Estimates for ideal, clean interfaces

crystal & theory & remark & work of separation [J/m²] \\
\hline
cubic V₃Sn(100)/orthorhombic BaPd(010) & surrogate r2SCAN+rVV10 & - & 1.5 \\
Pmmn Cu3Ge(001) on P-6m2 NbN(10-10) & surrogate r2SCAN+rVV10 & - & 1.5 \\
Fm-3m Ni(100) on P42/mnm ZnF2(100) & surrogate r2SCAN+rVV10 & this method failed a lab check: work of separation & 1 \\
hexagonal MoS₂(0001)/cubic Li₂S(110) & surrogate r2SCAN+rVV10 & - & 0.3 \\
orthorhombic RuB₂(110)/orthorhombic Sr₂Sn(100) & surrogate r2SCAN+rVV10 & this method failed a lab check: work of separation & 1.4 \\
monoclinic ZrTe₃(001)/rock-salt TbAs(100) & surrogate r2SCAN+rVV10 & - & 0.5 \\
P6/mmm VB2(10-12) on Fm-3m Fe3Al(100) & surrogate r2SCAN+rVV10 & - & 5.5 \\
Pm-3n Mo3Si(100) on P63/mmc Zr2InN(0001) & surrogate r2SCAN+rVV10 & - & 4.2 \\